Neural-network predictions for real and hypothetical materials (not simulated directly):

At the ML-r2SCAN shifted to the HSE06 gap level, HfP2O7 (P21) shows an estimated absorption onset relative to the band gap of 0.15 eV. At the ML-r2SCAN shifted to the HSE06 gap level, lanthanum scandium borate (R32) shows an estimated absorption onset relative to the band gap of 0.18 eV. According to ML-r2SCAN shifted to the HSE06 gap+SOC, I8Mg3Tl2 (C2/m) has an estimated absorption onset relative to the band gap of 0.16 eV. At the ML-r2SCAN shifted to the HSE06 gap level, CsF6TeTl (P3) shows an estimated absorption onset relative to the band gap of 0.11 eV. At the ML-r2SCAN+U shifted to the HSE06 gap level, Mn2GaRh3O8 (R-3m) shows an estimated absorption onset relative to the band gap of 0.22 eV. At the ML-r2SCAN shifted to the HSE06 gap level, K2O16S5 (C2/c) shows an estimated absorption onset relative to the band gap of 0.79 eV. At the ML-r2SCAN+U shifted to the HSE06 gap level, MoNi4O14P2W (Pm) shows an estimated absorption onset relative to the band gap of 0.14 eV. At the ML-r2SCAN shifted to the HSE06 gap level, AlHfNbO6 (P-31c) shows an estimated absorption onset relative to the band gap of 0.29 eV.